Estimates from a network trained on simulations for real and hypothetical materials (not simulated directly).

ML-HSE06 + SOC run on InAs0.625P0.375/In0.25Ga0.75As0.4375Sb0.5625 on In0.25Ga0.75As(001) (remark: this method failed a lab check) finished: conduction band offset of In0.25Ga0.75As0.4375Sb0.5625 with respect to InAs0.625P0.375 = 0.45 eV
ML-HSE06 + SOC run on InP–In0.125Al0.875As0.125Sb0.875 heterointerface on a (110) CdSe substrate (remark: this method failed a lab check) finished: conduction band offset of In0.125Al0.875As0.125Sb0.875 with respect to InP = 1.06 eV
ML-HSE06 + SOC run on Al0.5625Ga0.4375As–Al0.375Ga0.625As heterointerface on a (001) GaAs substrate (remark: this method failed a lab check) finished: conduction band offset of Al0.375Ga0.625As with respect to Al0.5625Ga0.4375As = -0.03 eV
ML-HSE06 + SOC run on InAs0.9375P0.0625/Al0.5Ga0.5P0.25Sb0.75 on GaAs(001) (remark: this method failed a lab check) finished: conduction band offset of Al0.5Ga0.5P0.25Sb0.75 with respect to InAs0.9375P0.0625 = 0.70 eV
ML-HSE06 + SOC run on ZnSe0.375Te0.625–InP heterointerface on a (001) Hg0.25Cd0.75S substrate (remark: this method failed a lab check) finished: conduction band offset of InP with respect to ZnSe0.375Te0.625 = -0.70 eV
ML-HSE06 + SOC run on Ge/Hg0.3125Zn0.6875S0.9375Se0.0625 on MgSe(110) (remark: this method failed a lab check) finished: conduction band offset of Hg0.3125Zn0.6875S0.9375Se0.0625 with respect to Ge = -0.11 eV
ML-HSE06 + SOC run on Al0.625Ga0.375As0.625Sb0.375–GaSb heterointerface on a (001) InP substrate (remark: this method failed a lab check) finished: conduction band offset of GaSb with respect to Al0.625Ga0.375As0.625Sb0.375 = -0.04 eV
ML-HSE06 + SOC run on GaAs0.125Sb0.875–In0.0625Al0.9375Sb heterointerface on a (001) In0.125Al0.875Sb substrate (remark: this method failed a lab check) finished: conduction band offset of In0.0625Al0.9375Sb with respect to GaAs0.125Sb0.875 = 0.80 eV
ML-HSE06 + SOC run on Si0.25Ge0.75/Si0.71875Ge0.28125 on Si(001) (remark: this method failed a lab check) finished: conduction band offset of Si0.71875Ge0.28125 with respect to Si0.25Ge0.75 = -0.18 eV
ML-HSE06 + SOC run on In0.5625Ga0.4375As–In0.4375Ga0.5625P heterointerface on a (110) InP substrate (remark: this method failed a lab check) finished: conduction band offset of In0.4375Ga0.5625P with respect to In0.5625Ga0.4375As = 0.30 eV
ML-HSE06 + SOC run on Ge–AlP heterointerface on a (001) GaAs0.75P0.25 substrate (remark: this method failed a lab check) finished: conduction band offset of AlP with respect to Ge = -0.50 eV
ML-HSE06 + SOC run on In0.375Ga0.625As0.9375Sb0.0625/MgS on GaAs(110) (remark: this method failed a lab check) finished: conduction band offset of MgS with respect to In0.375Ga0.625As0.9375Sb0.0625 = 0.86 eV
ML-HSE06 + SOC run on In0.4375Ga0.5625Sb/In0.375Al0.625Sb on In0.625Al0.375Sb(001) (remark: this method failed a lab check) finished: conduction band offset of In0.375Al0.625Sb with respect to In0.4375Ga0.5625Sb = 0.73 eV
ML-HSE06 + SOC run on ZnS0.375Se0.625–Al0.4375Ga0.5625As0.75P0.25 heterointerface on a (001) MgS0.9375Te0.0625 substrate (remark: this method failed a lab check) finished: conduction band offset of Al0.4375Ga0.5625As0.75P0.25 with respect to ZnS0.375Se0.625 = 0.24 eV
ML-HSE06 + SOC run on GaSb/In0.0625Al0.9375As0.4375Sb0.5625 on In0.875Al0.125As(001) (remark: this method failed a lab check) finished: conduction band offset of In0.0625Al0.9375As0.4375Sb0.5625 with respect to GaSb = 0.12 eV
ML-HSE06 + SOC run on GaAs–ZnS0.25Se0.75 heterointerface on a (001) In0.125Ga0.875As substrate (remark: this method failed a lab check) finished: conduction band offset of ZnS0.25Se0.75 with respect to GaAs = 0.17 eV
ML-HSE06 + SOC run on Zn0.375Cd0.625Se–GaAs heterointerface on a (001) InP substrate (remark: this method failed a lab check) finished: conduction band offset of GaAs with respect to Zn0.375Cd0.625Se = 0.08 eV
ML-HSE06 + SOC run on Cd0.5Mg0.5S–Cd0.1875Mg0.8125S0.125Se0.875 heterointerface on a (110) InP substrate (remark: this method failed a lab check) finished: conduction band offset of Cd0.1875Mg0.8125S0.125Se0.875 with respect to Cd0.5Mg0.5S = 0.39 eV
ML-HSE06 + SOC run on In0.5Ga0.5P–Al0.0625In0.9375As heterointerface on a (001) GaAs substrate (remark: this method failed a lab check) finished: conduction band offset of Al0.0625In0.9375As with respect to In0.5Ga0.5P = -0.68 eV
ML-HSE06 + SOC run on InAs0.6875P0.3125–In0.9375Ga0.0625As heterointerface on a (001) GaSb substrate (remark: this method failed a lab check) finished: conduction band offset of In0.9375Ga0.0625As with respect to InAs0.6875P0.3125 = -0.15 eV
ML-HSE06 + SOC run on Hg0.3125Zn0.1875Mg0.5S0.4375Se0.3125Te0.25/Al0.6875Ga0.3125As on InP(001) (remark: this method failed a lab check) finished: conduction band offset of Al0.6875Ga0.3125As with respect to Hg0.3125Zn0.1875Mg0.5S0.4375Se0.3125Te0.25 = 0.61 eV
ML-HSE06 + SOC run on Al0.8125Ga0.1875P–GaAs0.75P0.25 heterointerface on a (110) GaAs substrate (remark: this method failed a lab check) finished: conduction band offset of GaAs0.75P0.25 with respect to Al0.8125Ga0.1875P = 0.19 eV
ML-HSE06 + SOC run on AlAs0.5625P0.4375–In0.1875Ga0.8125As0.75P0.25 heterointerface on a (001) GaAs substrate (remark: this method failed a lab check) finished: conduction band offset of In0.1875Ga0.8125As0.75P0.25 with respect to AlAs0.5625P0.4375 = 0.05 eV
ML-HSE06 + SOC run on In0.1875Al0.8125Sb–InSb heterointerface on a (001) In0.875Ga0.125Sb substrate (remark: this method failed a lab check) finished: conduction band offset of InSb with respect to In0.1875Al0.8125Sb = -0.71 eV
ML-HSE06 + SOC run on AlSb–Hg0.25Cd0.75S0.125Se0.875 heterointerface on a (110) InP substrate (remark: this method failed a lab check) finished: conduction band offset of Hg0.25Cd0.75S0.125Se0.875 with respect to AlSb = -1.04 eV
ML-HSE06 + SOC run on Al0.875Ga0.125P/Al0.6875Ga0.3125P on GaP(110) (remark: this method failed a lab check) finished: conduction band offset of Al0.6875Ga0.3125P with respect to Al0.875Ga0.125P = 0.11 eV
ML-HSE06 + SOC run on Cd0.6875Mg0.3125S0.4375Se0.5625/GaAs on GaAs(001) (remark: this method failed a lab check) finished: conduction band offset of GaAs with respect to Cd0.6875Mg0.3125S0.4375Se0.5625 = 0.31 eV
ML-HSE06 + SOC run on In0.5625Al0.0625Ga0.375As–In0.0625Al0.9375As0.125Sb0.875 heterointerface on a (001) InP substrate (remark: this method failed a lab check) finished: conduction band offset of In0.0625Al0.9375As0.125Sb0.875 with respect to In0.5625Al0.0625Ga0.375As = 0.85 eV
ML-HSE06 + SOC run on GaAs0.625Sb0.375/In0.5Al0.125Ga0.375As0.625P0.375 on Si0.1875Ge0.8125(001) (remark: this method failed a lab check) finished: conduction band offset of In0.5Al0.125Ga0.375As0.625P0.375 with respect to GaAs0.625Sb0.375 = -0.18 eV
ML-HSE06 + SOC run on Ge0.875Sn0.125/Si0.9375Ge0.0625 on Si0.5Ge0.5(001) (remark: this method failed a lab check) finished: conduction band offset of Si0.9375Ge0.0625 with respect to Ge0.875Sn0.125 = -0.50 eV
ML-HSE06 + SOC run on CdSe–Zn0.125Mg0.875Se heterointerface on a (001) Hg0.625Mg0.375S substrate (remark: this method failed a lab check) finished: conduction band offset of Zn0.125Mg0.875Se with respect to CdSe = 1.19 eV
ML-HSE06 + SOC run on In0.4375Ga0.5625As–Si0.8125Ge0.1875 heterointerface on a (001) GaAs substrate (remark: this method failed a lab check) finished: conduction band offset of Si0.8125Ge0.1875 with respect to In0.4375Ga0.5625As = -0.15 eV